Approximate values: calculated results with some random noise added.

According to approximate HSE06, the top of the highest hop in which the guest moves for Ga-vacancy-assisted migration of Ga-site Be in GaP (4- charge state) (remark: The guest and the vacancy have formal charges of one sign, so they may repel, and be kept together only by the definition) equals about 2.20 eV.
The value we adopt for the approximate HSE06 transition level below conduction band (0/-1) of the H<sub>i</sub>–V<sub>Al</sub> center in AlAs (remark: v_Al–H_i can rearrange into a lower defect) is 1.16 eV.
At the approximate HSE06 level, the conduction band offset (Ge less Si) for the interface of germanium grown on (111) silicon is about 0.40 eV.
Note on the Ge<sub>Al</sub>–Ge<sub>Al</sub> center in AlN (remark: the host may rearrange around Ge_Al–Ge_Al(-2)): metastable transition level below conduction band (-1/-2) with approximate HSE06 is about 1.3 eV.
For a-Ga<sub>2</sub>O<sub>3</sub> on an InP substrate (remark: a learned potential made the glass; this method failed its lab check), the approximate r2SCAN with hybrid band edges electron barrier is about 0.09 eV.
Next is the N<sub>P</sub>–N<sub>P</sub> center in GaP, where approximate r2SCAN puts the binding energy (positive if they attract) (N_P(0) + N_P(0) → N_P–N_P(0)) at about -0.02 eV.
With exchange and correlation described by approximate r2SCAN+rVV10, the work of separation for the Ta(110)/HfC(110) (rock salt structure) interface is 5.0 J/m².
We report the approximate HSE06 binding energy (positive if they attract) (Mg_Si(-2) + v_C(+2) → Mg_Si–v_C(0)) for the V<sub>C</sub>–Mg<sub>Si</sub> center in 4H-SiC (P6<sub>3</sub>mc, No. 186) as 3.02 eV.
The transition level above valence band (+1/0) that approximate HSE06 assigns to F on O's site in HfZrO4 (Pc, an ordered alloy) is 4.91 eV.
For Re on InGaAs2(110) (remark: this method failed a lab check: a barrier's change between two contacts on one III–V crystal; this method failed a lab check: a barrier's change between two nitrides or other such compounds on Si or Ge), the hole barrier at the approximate r2SCAN with HSE06 band edges level of theory is 0.07 eV.
With approximate r2SCAN+rVV10, the work of separation for Fm-3m TaN(100) on P-62m CaAgAs(10-10) (remark: this method failed a lab check: work of separation) is about 1.5 J/m².
What does approximate r2SCAN give for the solute-vacancy binding energy (positive if they attract) of Au-vacancy-assisted migration of Au-site Si in Au? 0.4 eV.
Within approximate r2SCAN, the upper bound on the migration barrier (in all three dimensions) for Ti-vacancy-assisted migration of Ti-site Au in TiSi<sub>2</sub> (Fddd, No. 70, C54) comes to 4.3 eV.
In this work, the binding energy (positive if they attract) (between neutral defects) for Al on Zn's site next to a vacancy of In in InGaZnO4 (P2/m, an ordered alloy) (remark: Al_Zn–v_In(0) can rearrange into a lower defect; Al_Zn–v_In can rearrange into a lower defect; the host may rearrange around v_In(0)) at the approximate HSE06 level is about 1.7 eV.
Within approximate HSE06, the transition level below conduction band (+2/0) for the Si<sub>B</sub>–O<sub>N</sub> center in BN (F-43m, No. 216) comes to 1.91 eV.
With the approximate HSE06 functional, the segregation energy (from the interior of Ge) for tellurium occupying the germanium site at the interface of GaAs grown on (001)-oriented germanium (1.55×10¹⁴ per cm²) works out to -0.2 eV.
In the approximate r2SCAN description of I in Al at 500 K, the free energy of segregation to grain boundaries is about -1.74 eV.
